{"formula": "Y2AuGa8", "sg": "P4/mmm", "xc": "ML-DFT (r2SCAN)", "volumetric mass density [g/cm3]": 7.4}
{"formula": "Al2Tl3As3S9", "sg": "Cc", "xc": "ML-hybrid DFT (HSE06)", "clamped-ion polarisability [Å³ per formula unit]": 64}